Calculated results with some random noise added

approximate HSE06 predicts that a Nb_Hf-Zr_Hf pair in m-HfO2 has an Eb for Nb_Hf⁺¹ + Zr_Hf⁰ → (Nb_Hf-Zr_Hf)⁺¹ (> 0 is attractive) of -0.09 eV.
approximate HSE06 predicts that a Bi_Si-Bi_Si pair in diamond cubic Si has an Eb for Bi_Si⁰ + Bi_Si⁺¹ → (Bi_Si-Bi_Si)⁺¹ (> 0 is attractive) of -0.29 eV.
approximate HSE06 gives a La_Al-Zr_Al pair in α-Al2O3 in R-3c, rhombohedral an acceptor ionization energy (0/-1) of 7.13 eV.
approximate r2SCAN predicts that aluminum-vacancy-assisted migration of aluminum-site zinc in wurtzite AlN (q = -4) (remark: The guest and the vacancy have formal charges of one sign, so they may repel, and be kept together only by the definition) has a (0 0 1) in-plane migration barrier of 2.52 eV.